Q: What does ML-r²SCAN + SOC give for Cs₂KScBr₆ (space group Fm3̄m)?
A: The valence-band spin splitting Δv is 0.0 meV.

Q: What does ML-r2SCAN give for La₄Co₃SiSn₈ (space group Cmmm)?
A: The reflectance at a wavelength of 450 nm is 47 %.

Task: estimate the ML-r2SCAN result for Na₄Li₂Mg₃C₃S₁₂ (space group P2₁) (at 300 K).
Answer: lattice thermal conductivity (kL) 0.7 W/(m·K)

Q: What does ML-r2SCAN give for Si₂Pt₂InBe (space group P6̄m2)?
A: The rms band velocity at the Fermi level is 9 ×10⁵ m/s.

Task: estimate the ML-r²SCAN+rVV10 result for CaSn2Sb (space group P4/mmm).
Answer: ΔHf (incl. SOC) -0.4 eV per atom

Task: estimate the ML-r2SCAN result for ordered Sr₁.₅Ca₀.₅Cu₃O₆ (space group P1).
Answer: largest atomic magnetic moment 0.5 μB

Task: estimate the ML-r²SCAN+rVV10 result for I4/mmm Gd2BiO2(001) on I4/mmm Bi2O2Se(103).
Answer: interfacial dipole 0.1 eV

Task: estimate the ML-r²SCAN+U result for AtFeNb4O12 (space group P21).
Answer: hole DOS mass mdh 7 mₑ

Q: What does ML-r²SCAN with HSE06 band edges give for hydrogen at an interstitial site (Hᵢ) in CdP₂ (space group P4₃2₁2) (in the growth that favours it most) (remark: further charges may be stable)?
A: The defect formation energy at the valence band maximum (q = -1) is 3.3 eV.

Q: What does ML-r²SCAN+rVV10 give for BiAlS₃ (space group Ama2) (at 300 K)?
A: The phonon thermal conductivity κph in grains of size 100 nm is 1.7 W/(m·K).

Q: What does ML-r²SCAN+rVV10 give for Mg₃Mn₃TeSe₄S (space group P1̄)?
A: The volume is 24 Å3/atom.

Q: What does ML-r²SCAN+rVV10 give for KCuPaSe₃ (space group Cmcm)?
A: The Poisson coefficient is 0.27.

Task: estimate the ML-HSE06 result for MnFeF₅ (space group P2₁/c).
Answer: estimated direct gap Eg^dir 2.9 eV

Task: estimate the ML-r2SCAN result for Y2Fe2GeSi (space group P-6m2).
Answer: reflectance at the dip 37 %

Task: estimate the ML-r2SCAN result for NdTmO₃ (space group Pnma).
Answer: zero-point energy 53 meV/atom

Q: What does ML-r2SCAN give for Ru4Ga3Sn (space group P4/mmm)?
A: The degree of spin polarization of the current is 0 %.

Q: What does ML-r2SCAN give for ScAl(BO3)2 (space group R-3) (at 300 K)?
A: The frequency at which the normalised accumulated lattice thermal conductivity reaches 90% is 321 cm⁻¹.

Q: What does ML-r²SCAN+rVV10 give for BaRhIrSb2 (space group I-4m2)?
A: The Drude plasma energy (maximum over directions) is 4.2 eV.

Q: What does ML-r²SCAN+rVV10 give for amorphous Ca₀.₇₆Co₀.₁₈H₀.₀₆ (2.139 g/cm3) (remark: a learned potential made the glass; the potential biases the coordination)?
A: The average coordination number Z is 9.

Q: What does ML-r2SCAN give for amorphous Zr–N (50 at.% Zr and 50 at.% N) (remark: a learned potential made the glass)?
A: The average coordination number Z is 9.

Q: What does ML-r2SCAN give for Sr₄La₁₂TiNb₃Ni₈ (space group Pmmm)?
A: The volume is 29 Å3/atom.

Q: What does ML-HSE06 give for NaUBr₆ (space group R3̄)?
A: The estimated direct gap Eg^dir is 2.9 eV.

Q: What does ML-r2SCAN give for Hf3Ni2Ru2Si4 (space group Pm)?
A: The bulk modulus divided by modulus of rigidity is 1.9.

Task: estimate the ML-r2SCAN result for Ca₆Al₅GaCo₃Ge₃ (space group Pmmm).
Answer: T_lum (film thickness 10 nm) 27 %